Learned estimates of DFT results (not first-principles results)

KSnO5As in C2/c, #15 | ML-DFT (r2SCAN) | electron effective mass 0.4 electron masses
MnCoCsCl6 in C2, #5 | ML-r2SCAN+U+rVV10 | electron effective mass 17 electron masses
ScBiSe3 in P-43n, #218 | ML-r2SCAN+rVV10 | electron effective mass 0.8 electron masses
Mo2Sm2S7 in I4_1/a, #88 | ML-r2SCAN+U | electron effective mass 1.1 electron masses
MgTiTeO6 in P-31c | ML-DFT (r2SCAN) | electron effective mass 1.2 electron masses
GdGaGeS4 in P21 | ML-r2SCAN+rVV10 | electron effective mass 1.4 electron masses
ZnTl2I4 in P-4, #81 | ML-r2SCAN+rVV10 | electron effective mass 0.6 electron masses
CsSb2O8Ta in C2/m, #12 | ML-DFT (r2SCAN) | electron effective mass 0.6 electron masses
Gd4InAs3Se2O10 in P-1 | ML-r2SCAN, without spin-orbit coupling, over all directions | electron effective mass 1.2 electron masses
In2Be15Mg7Te24 in P1, #1, carriers: both | ML-HSE06 without spin-orbit coupling, over all directions | electron effective mass 1.0 electron masses
GaCo2Ta2Sb in I-42d, #122 | ML-DFT (r2SCAN) | electron effective mass 1.1 electron masses
LaTeO4F in C2/m, #12 | ML-DFT (r2SCAN) | electron effective mass 1.0 electron masses
HfO5C2 in Cmmm, #65 | ML-r2SCAN+rVV10 | electron effective mass 1.2 electron masses
PbSb2F12 in P-1, #2 | ML-r2SCAN+rVV10 | electron effective mass 1.1 electron masses
CdAgLaAs2 in P3m1, #156, carriers: electrons | ML-HSE06 with spin-orbit coupling where it matters | electron effective mass 0.23 electron masses
C14H15ClN2O2S in P-1, #2 | ML-r2SCAN+rVV10 | electron effective mass 7 electron masses
IrZnSbO6 in P4_2nm, #102 | ML-DFT (r2SCAN) | electron effective mass 5 electron masses
C5H5N6NaO in P2_1/c, #14 | ML-r2SCAN+rVV10 | electron effective mass 8 electron masses
NaCeCu2Br8 in P-1 | ML-r2SCAN+U | electron effective mass 8 electron masses
Bi2BSe4Cl in C2/m, #12 | ML-r2SCAN+rVV10 | electron effective mass 0.4 electron masses
WLa2N4 in Fddd, #70 | ML-DFT (r2SCAN) | electron effective mass 0.6 electron masses
Cr2Ca3O7 in I4/mmm, #139 | ML-r2SCAN+U | electron effective mass 10 electron masses
Ag2Ga2CdZnS6 in I4_1/amd, #141 | ML-DFT (r2SCAN) | electron effective mass 0.21 electron masses
La3CsF10 in Pna2_1, #33 | ML-DFT (r2SCAN) | electron effective mass 15 electron masses
CuAgY2O4 in P2/c, #13 | ML-DFT (r2SCAN) | electron effective mass 0.9 electron masses
Ga4HfAc2Ca4S15 in P-1, #2 | ML-DFT (r2SCAN) | electron effective mass 1.4 electron masses
Cd2Zn4Li3Rb9H24 in P-1, #2 | ML-DFT (r2SCAN) | electron effective mass 0.8 electron masses
Ga3AsS3 in P63mc | ML-r2SCAN+rVV10 | electron effective mass 0.23 electron masses
AgCuF10 in Pbcm, #57 | ML-r2SCAN+U+rVV10 | electron effective mass 1.8 electron masses
CaZnO(PO4) in P212121 | ML-DFT (r2SCAN) | electron effective mass 5 electron masses
Al5AgTe8 in C2, #5 | ML-DFT (r2SCAN) | electron effective mass 0.4 electron masses
C4H4CuRh2O6V2 in C2/c, #15 | ML-r2SCAN+rVV10 | electron effective mass 6 electron masses